{"compound": "NaMnBi", "space_group": "P4/nmm, No. 129", "method": "ML-r2SCAN", "remark": "without LO-TO splitting", "highest-frequency Γ mode without LO–TO splitting [cm-1]": 193}
{"compound": "Ba2CaF6", "space_group": "Immm, No. 71", "method": "ML-r2SCAN", "static relative permittivity": 8.2}
{"compound": "YZr8InN8", "space_group": "I4/m, No. 87", "method": "ML-r2SCAN", "intraband plasma frequency [eV]": 3.65}
{"compound": "largely disordered AgSr/a-ZrO2", "method": "ML-r2SCAN", "remark": "a learned potential made the glass; this method failed a lab check", "EWF [eV]": 3.50}
{"compound": "Bi3Ni on amorphous HfO2 with 7 O/nm² between them", "method": "ML-r2SCAN", "remark": "a learned potential made the glass; this method failed a lab check", "EWF [eV]": 5.09}
{"compound": "Nb2W3Al4", "space_group": "I4/mmm, No. 139", "method": "ML-r2SCAN", "bulk elastic modulus [GPa]": 187}
{"compound": "NaAgS2(100) surface", "space_group": "C2/m, No. 12", "method": "ML-r2SCAN", "work function [eV]": 5.33}
{"compound": "Sr2CeThN4", "space_group": "P2/m", "method": "ML-r2SCAN", "remark": "without LO-TO splitting", "highest-frequency Γ mode without LO–TO splitting [cm-1]": 523}
{"compound": "Ba2La3NdSb4S14", "space_group": "P3m1, No. 156", "method": "ML-r²SCAN and r²SCAN+rVV10", "ε∞": 8.0}
{"compound": "P2_1/c BaO2H2(10-1) on P2/c LuTaO4(010)", "method": "ML-r²SCAN+rVV10", "remark": "this method failed a lab check", "interfacial work of separation [J/m²]": 0.90}
{"compound": "Pm-3m FeCo(110) on top of F-43m CdSe(110)", "method": "ML-r²SCAN+rVV10 with HSE06 band edges", "remark": "this method failed a lab check", "Schottky barrier to the conduction band [eV]": -0.44}
{"compound": "BaY6Mg3Zn2Rh12", "space_group": "Ibam, No. 72", "method": "ML-r2SCAN", "modulus of rigidity (G) [GPa]": 41.3}
{"compound": "WB2 in contact with ZnO(10-10)", "method": "ML-r²SCAN with HSE06 band edges", "remark": "this method failed a lab check", "Schottky barrier to the conduction band [eV]": -0.19}
{"compound": "Ca3In2P4", "space_group": "C2/c, No. 15", "system": "In antisite on the P site (In_P)", "method": "ML-HSE06", "remark": "further charges may be stable", "acceptor ionization energy (0/1−) [eV]": 0.64}
{"compound": "Sr2Ca2AsH2N", "space_group": "R-3m", "system": "(10-14) surface", "method": "ML-r2SCAN", "surface formation energy [J/m²]": 0.60}
{"compound": "C2/c LuNbO4(110) on Cmcm SnSe(010)", "method": "ML-r²SCAN+rVV10 with HSE06 band edges", "valence band offset Ev(LuNbO4) − Ev(SnSe) [eV]": -3.01}
{"compound": "PdPt5Cu3(0001) surface", "space_group": "P-3m1, No. 164", "method": "ML-r2SCAN", "work function [eV]": 5.69}
{"compound": "ReHf/a-HfO2", "method": "ML-r2SCAN", "remark": "a learned potential made the glass", "unrelaxed work of separation [J/m²]": 3.83}
{"compound": "V3Ag", "space_group": "Pm-3n, No. 223", "system": "paired Ag-on-V and V-on-Ag antisites, charge: 0", "method": "ML-r2SCAN", "energy cost of swapping two nearby atoms [eV]": 0.42}
{"compound": "CsZr5N6", "space_group": "P63/mmc", "method": "ML-r2SCAN", "resistivity ρ at 300 K [uOhm cm]": 50}
{"compound": "Sr2Hf7O16", "space_group": "R-3, No. 148", "method": "ML-r2SCAN", "hole effective mass mp* [m_0]": 3.4}
{"compound": "IrSn2 in contact with AlSb(001)", "method": "ML-r2SCAN", "interfacial energy [J/m²]": 0.64}
{"compound": "C6H15ClN2S", "space_group": "P-1, No. 2", "method": "ML-r²SCAN+rVV10", "average electron effective mass [m_0]": 4.4}
{"compound": "SrCaSi4", "space_group": "I-4m2, No. 119", "method": "ML-r²SCAN, from the Fermi surface", "⟨ħω_p⟩ [eV]": 3.70}
{"compound": "Y2Cu3Si2(101) surface", "space_group": "Pmma, No. 51", "method": "an ML model of the study of adsorption in HSE06+D4 (starting from r²SCAN's structures)", "CO adsorption energy (HSE06+D4) [eV]": -1.84}
{"compound": "1L BiOI in contact with Ta(100)", "method": "ML-r²SCAN+rVV10", "unrelaxed work of separation W_sep [J/m²]": 1.09}
{"compound": "SiO2 (silica)", "space_group": "P2_1/c, No. 14", "system": "Ga at the Si position (Ga_Si)", "method": "ML-r2SCAN", "remark": "further charges may be stable", "acceptor ionization energy (0/1−) [eV]": 2.28}
{"compound": "Sr3Al2As4", "space_group": "C2/c, No. 15", "method": "ML-HSE06", "predicted band-gap energy [eV]": 1.80}
{"compound": "amorphous B49Si37P14 oxide", "method": "ML-r2SCAN", "remark": "a learned potential made the glass", "ε(0)": 3.79}
{"compound": "aragonite-type praseodymium borate", "system": "Mg at the Pr position (Mg_Pr)", "method": "ML-r²SCAN with HSE06 band edges", "remark": "further charges may be stable; 4f levels left out", "acceptor ionization energy (0/1−) [eV]": 1.14}
{"compound": "BaCu2Al5(121) surface", "space_group": "Immm, No. 71", "method": "ML-r2SCAN", "work function [eV]": 3.74}
{"compound": "Au5BO4", "space_group": "P1", "method": "ML-r²SCAN, from the Fermi surface", "⟨ħω_p⟩ [eV]": 1.42}